# Estimates from a network trained on simulations for real and hypothetical materials (not calculations)

Rb3Ag3S2O9 [R3m] was studied in ML-r²SCAN, where its electronic permittivity equals 2.87.
Within ML-r²SCAN, Lu2BiBr2NO12 [P21/c] is found to have an electronic permittivity by r2SCAN of 3.55.
Within ML-r²SCAN, CaB2O4 [P-62m] is found to have an electronic permittivity of 2.76.
Within ML-HSE, Cs2Li2NpSe4 [C2/m] is found to have an electronic permittivity of 4.76.
In7GaTe4Se16 [I-4] was studied in ML-r2SCAN and r2SCAN+rVV10, where its electronic permittivity equals 9.0.
Within ML-r2SCAN and PBEsol, Y2O2Te [I4/mmm] is found to have an electronic permittivity of 7.19.
BiAl2Se4 [P4/nnc] was studied in ML-HSE, where its electronic permittivity equals 6.83.
CuBe2P2N5 [Cmc21] was studied in ML-r²SCAN, where its electronic permittivity equals 5.09.
Mn3MoO6 [R-3] was studied in ML-HSE06, on the structure from r2SCAN, where its electronic permittivity equals 6.03.
ordered Hg0.75Zn0.25S [P3121] was studied in ML-HSE, where its electronic permittivity equals 6.69.
Ba2PrGdO5 [Ima2] was studied in ML-HSE, where its electronic permittivity equals 3.69.
Within ML-HSE, CaLa4Sc4TiO15 [Cmmm] is found to have an electronic permittivity of 4.38.
Cu2GeF8 [C2/m] was studied in ML-HSE, where its electronic permittivity equals 2.30.
Within ML-HSE, KYP2O7 [Cmcm] is found to have an electronic permittivity of 2.45.
Within ML-r2SCAN and HSE06, CsMg6(BF4)F12 [C2/m] is found to have an electronic permittivity of 1.86.
Within ML-r²SCAN, LiZnF3 [Pnma] is found to have an electronic permittivity by r2SCAN of 2.29.
Bi2SbAsS2O4 [Pnma] was studied in ML-r2SCANh, where its electronic permittivity equals 6.46.
SrPr2MnSe5 [I4/mcm] was studied in ML-r2SCAN+rVV10 and PBEsol+U, where its electronic permittivity equals 8.8.
Within ML-HSE, Ca3Sn2O7 [P-3m1] is found to have an electronic permittivity of 3.54.
Within ML-r²SCAN, KLi3SiS4 [P-1] is found to have an electronic permittivity by r2SCAN of 3.61.
Ra4YFeCo2O10 [P-4] was studied in ML-r2SCAN+U and HSE06, where its electronic permittivity equals 4.34.
Within ML-HSE, Sr3TeO6 [R-3] is found to have an electronic permittivity of 3.10.
RaLaSnTe2Se [P1] was studied in ML-HSE, where its electronic permittivity equals 8.5.
Within ML-HSE, MgZrF6 [R-3] is found to have an electronic permittivity of 1.97.
Be15MoS16 [I-42m] was studied in ML-HSE, where its electronic permittivity equals 5.35.
LaOF [R-3m] was studied in ML-HSE, where its electronic permittivity equals 3.27.
SrFe2F8 [I-4] was studied in ML-r²SCAN, where its electronic permittivity equals 2.44.
ordered SrSe0.875S0.125 [R32] was studied in ML-HSEsol, where its electronic permittivity equals 4.64.
Ba3NpO6 [C2/m] was studied in ML-r2SCAN+U and HSE06, where its electronic permittivity equals 3.72.
AgGaMo2O8 [P-3m1] was studied in ML-HSE, where its electronic permittivity equals 3.37.
CaHgP2O7 [P-1] was studied in ML-HSE, where its electronic permittivity equals 3.00.
CaAlF5 [P212121] was studied in ML-r²SCAN, where its electronic permittivity equals 2.01.